Estimates, from a fitted model

For each compound: ML-estimated polycrystalline Poisson's ratio; ML-estimated formation enthalpy [eV/at.]; ML-estimated bulk modulus [gigapascals]; ML-estimated melting temperature [kelvin]; ML-estimated indentation hardness [gigapascals]
Na0.9Li0.1 = 0.34 -0.02 7.3 371 0.105
LaAlFe4 = 0.31 -0.14 95 1437 5.3
Ni4Sb8.17Sn3.83 = 0.27 -0.24 73 977 3.69
LuAg = 0.32 -0.28 82 1538 1.50
TaPb = 0.31 0.09 106 1573 2.87
Bi0.96Nd0.04O2 = 0.28 -1.16 84 1293 4.89
HfIrCd = 0.33 -0.61 150 1761 6.1
Ni4Sn7.92Sb4.08 = 0.30 -0.22 81 912 3.26
Mg2.99Ag0.01Sb2 = 0.33 -0.48 38.3 1254 0.62
Pr4.5La0.5B2C5 = 0.28 -0.49 98 1901 7.0
ZnCo3Br2 = 0.29 -0.43 38.1 1028 2.54
LuP0.75V0.25O4 = 0.31 -3.24 152 1869 8.6
C0.95O0.05Te0.91 = 0.26 0.57 18.3 769 2.42
TiN0.6975O0.2325 = 0.24 -2.02 271 2992 17.2
MgIr = 0.29 -0.31 156 1762 3.69
SrAl2S4 = 0.24 -1.74 41.8 1545 2.57
KN4 = 0.27 0.08 16.7 519 0.93
Mg2.96Y0.04Sb2 = 0.33 -0.50 39.0 1261 0.62
CsK4Si2H13 = 0.25 -0.22 15.5 633 1.87
Zr3SiSn2 = 0.25 -0.83 117 2042 7.3
Yb5Zr3Ni16As12 = 0.31 -0.81 140 1512 6.6
Tl4Ni7V6O24 = 0.27 -1.81 73 1414 5.6
EuBr2 = 0.31 -2.38 28.8 1044 0.68
MnCrCo = 0.26 -0.07 153 1511 4.59
monoclinic In4Ge3 (C2/m) = 0.29 0.01 51 501 2.13
V2Cu2Sn = 0.31 -0.04 134 1281 4.17
Rb3H5As3N = 0.26 -0.33 13.2 587 1.49
I4/mcm Mo3.5Pt1.5Si3 = 0.29 -0.50 237 1956 10.2
Eu8N7I9O4 = 0.28 -1.71 38.4 1110 2.74
cubic La0.03V0.97 (Im-3m) = 0.37 0.00 150 1985 3.11
Ti2Hf3P2Ni3 = 0.26 -0.95 173 1935 10.3
LiTlF2 = 0.33 -2.37 34.6 714 0.90